Ba11H6Au2O17 (I4/mmm, No. 139) | ML-r2SCAN+D4 | volume per atom 16.2 Å³ per atom